Surrogate-model predictions (not first-principles results)

| Compound | Method | Remark | Estimated band gap energy by the Tauc method [eV] |
|---|---|---|---|
| non-crystalline Ca$_{0.47}$In$_{0.43}$Zr$_{0.1}$O$_{1.315}$ | ML-r2SCAN with HSE06's shift | a learned potential made the glass; this method failed a lab check | 3.31 |
| amorphous Sb19Se75Y6 | ML-r2SCAN with HSE06's shift | a learned potential made the glass; this method failed a lab check | 1.26 |
| non-crystalline Si$_{0.47}$Ta$_{0.23}$Ba$_{0.21}$Zr$_{0.09}$O$_{1.905}$ | ML-r2SCAN with HSE06's shift | a learned potential made the glass; this method failed a lab check | 5.32 |
| amorphous Sc47Hf27Zr26 oxynitride with 29% N | ML-r2SCAN with HSE06's shift | a learned potential made the glass; this method failed a lab check | 3.55 |
| non-crystalline Ge$_{0.53}$Bi$_{0.27}$Nb$_{0.2}$O$_{1.965}$ | ML-r2SCAN with HSE06's shift | a learned potential made the glass; this method failed a lab check | 4.27 |
| non-crystalline Al$_{0.73}$Mg$_{0.12}$Lu$_{0.11}$La$_{0.04}$O$_{1.44}$ | ML-r2SCAN with HSE06's shift | a learned potential made the glass; this method failed a lab check | 5.82 |
| non-crystalline SiMgO$_{x}$N$_{y}$ (Si:Mg = 83:17, O:N = 70:30) | ML-r2SCAN with HSE06's shift | a learned potential made the glass; this method failed a lab check | 5.51 |
| non-crystalline Ag$_{10}$Al$_{17}$Sb$_{3}$Se$_{70}$ | ML-r2SCAN with HSE06's shift | a learned potential made the glass; this method failed a lab check | 1.14 |
| non-crystalline Ge$_{34}$Hf$_{9}$Te$_{57}$ | ML-r2SCAN with HSE06's shift | a learned potential made the glass; this method failed a lab check | 0.59 |
| amorphous Zr57Fe43 oxide | ML-r2SCAN with HSE06's shift | a learned potential made the glass; this method failed a lab check | 4.24 |
| glassy magnesium zirconium hafnium germanium oxide (Zr/(Mg+Zr+Hf+Ge) = 0.32, Hf/(Mg+Zr+Hf+Ge) = 0.24, Ge/(Mg+Zr+Hf+Ge) = 0.1) | ML-r2SCAN with HSE06's shift | a learned potential made the glass; this method failed a lab check | 5.35 |
| non-crystalline Ti$_{0.44}$Al$_{0.43}$Hf$_{0.13}$O$_{1.785}$ | ML-r2SCAN with HSE06's shift | a learned potential made the glass; this method failed a lab check | 4.23 |
| glassy HfNbON (19.1 at.% Hf, 15.6 at.% Nb, 41.1 at.% O and 24.1 at.% N) | ML-r2SCAN with HSE06's shift | a learned potential made the glass; this method failed a lab check | 3.11 |
| non-crystalline Al$_{0.5}$Ge$_{0.3}$La$_{0.1}$Zr$_{0.1}$O$_{1.7}$ | ML-r2SCAN with HSE06's shift | a learned potential made the glass; this method failed a lab check | 5.34 |
| non-crystalline S$_{11}$Se$_{85}$W$_{4}$ | ML-r2SCAN with HSE06's shift | a learned potential made the glass; this method failed a lab check | 1.44 |
| amorphous Hf58Si42 oxynitride with 20% N | ML-r2SCAN with HSE06's shift | a learned potential made the glass; this method failed a lab check | 4.43 |